Estimated by a model fitted to DFT

iron (110)/hafnium oxide (101) (tetragonal zirconia type); estimated r²SCAN+rVV10 (remark: this method failed a lab check: a work of adhesion's change between two substrates); interfacial work of separation: 1.8 J/m^2
cesium hexachlorostannate (111) covered by strontium nitride iodide (0001); estimated r²SCAN+rVV10; interfacial work of separation: 0.1 J/m^2
lead (111) covered by Mo3B2 (100); estimated r²SCAN+rVV10; interfacial work of separation: 2.4 J/m^2
ilmenite-type calcium stannate (10-14) covered by lithium hydride (100); estimated r²SCAN+rVV10; interfacial work of separation: 0.9 J/m^2
Pt(001) on SiC(11−20) (4H structure); estimated r²SCAN+rVV10 (remark: this method failed its lab check); interfacial work of separation: 4 J/m^2
bismuth (0001)/MnP-structured nickel germanide (111); estimated r²SCAN+rVV10 (remark: this method has passed no lab check, and failed one on pairs that react); interfacial work of separation: 0.9 J/m^2
Pm-3m VTc(111) on P63/mmc SrAgP(10-12); estimated r²SCAN+rVV10 (remark: this method failed a lab check: work of separation); interfacial work of separation: 2.4 J/m^2
Pm-3m YAg(110) on R-3c Al2O3(01-12); estimated r²SCAN+rVV10 (remark: this method failed a lab check: work of separation); interfacial work of separation: 1.4 J/m^2
AgScO2 (0001) covered by gold (111); estimated r²SCAN+rVV10 (remark: this method failed a lab check: work of separation); interfacial work of separation: 1.6 J/m^2
Bi2GeTe4 (0001) covered by Zr3Al3C5 (0001); estimated r²SCAN+rVV10 (remark: this method failed a lab check: work of separation); interfacial work of separation: 1.3 J/m^2
CdZnTe2 (100) [zincblende (110)] covered by SrNbO3 (100); estimated r²SCAN+rVV10 (remark: this method failed a lab check: work of separation); interfacial work of separation: 1 J/m^2
CsAgO (100) covered by magnesium (10-10); estimated r²SCAN+rVV10 (remark: this method failed a lab check: work of separation); interfacial work of separation: 0.6 J/m^2
gold(I) iodide (001) covered by Li2AgSb (100); estimated r²SCAN+rVV10; interfacial work of separation: 0.5 J/m^2
BaPd (010) covered by zinc (0001); estimated r²SCAN+rVV10; interfacial work of separation: 1.3 J/m^2
C2/m Ni3Sn4(001) on Pm-3m CsPbF3(110); estimated r²SCAN+rVV10 (remark: this method failed a lab check: work of separation); interfacial work of separation: 0.6 J/m^2
hafnium dihydride (101) covered by cubic tantalum nitride (100); estimated r²SCAN+rVV10; interfacial work of separation: 1.8 J/m^2